Estimates, from a fitted model

# ML-estimated volume per atom [Å³]; ML-estimated bulk modulus [GPa]; ML-estimated shear modulus [GPa]
Zn3Ta6Si4O26 11.64 160 70
WSi1.75P0.25 13.78 219 170
KNa3B4O8 11.59 46.8 23
Bi4IO7Yb 17.73 62 30
monoclinic Li4S3N5 (No. 14) 14.02 25.1 17
Bi2HoO4F 15.06 91 42
PrP3O6 14.57 47.6 24
Zr2K2SrH12Cl12O6 17.60 16.5 9
GaC5SBr4F16 17.19 9.1 4.8
Pr2H11C6N2Cl5S3 15.13 16.3 8
AgAs12ClP4S12 26.2 15.7 9
barium samarium ruthenium oxide Ba2SmRuO6 14.98 134 65
SiBiSbO6 12.60 137 65
rhombohedral cesium dysprosium gallium iodide CsDy6GaI12 (No. 148) 39.1 19.0 10
Eu2SiCO7 12.00 117 55
KMg2As3Cu2O12 12.71 65 39